Approximate values from a learned model for materials that may not exist:

We ran ML-DFT-r2SCAN on Fe4Pd4Si (#139) and found that its heat of formation is -0.2 eV/atom.
We ran ML-r2SCAN+rVV10 on Cs2LaBiIrRuO8 (#38) and found that its heat of formation is -1.8 eV/atom.
When Cu2OsPt3 (#194) is calculated with ML-DFT-PBEsol, the heat of formation is 0.0 eV/atom.
We ran ML-DFT-r2SCAN on BeW2MoN6 (#1) and found that its heat of formation is -0.6 eV/atom.
We ran ML-DFT (LDA) on FeGa2Ge (#36) and found that its heat of formation is -0.1 eV/atom.
When Mg3Au4Al4 (Immm) is calculated with ML-DFT-r2SCAN, the heat of formation is -0.5 eV/atom.
We ran ML-DFT-r2SCAN on Ir2VAl (#139) and found that its heat of formation is -0.8 eV/atom.
When C13H18N2O3Sn (#2) is calculated with ML-r2SCAN+rVV10, the heat of formation is -0.2 eV/atom.